Rough figures, taken from calculations and perturbed at random

{"formula": "periclase (magnesium monoxide)", "case": "Ga–Ti defect pair (Ga_Mg–Ti_Mg)", "xc": "approximate HSE", "(1+/2+) defect level above the top of the valence band [eV]": 4.75}
{"formula": "monoclinic HfO2", "sg": "P21/c", "case": "Nb on Hf's site next to interstitial O", "xc": "approximate HSE", "(2-/1-) defect level above the top of the valence band [eV]": 4.24}